At the ML-r²SCAN+rVV10 level, NiSi₂(110)/1L GaSe shows a work of separation without relaxation of 0.33 J m-2.
At the ML-r2SCAN level, a neutral N vacancy in Sr7Pb2B2N4 (space group P4/nmm) (N-rich) shows a defect formation energy of 3.18 eV.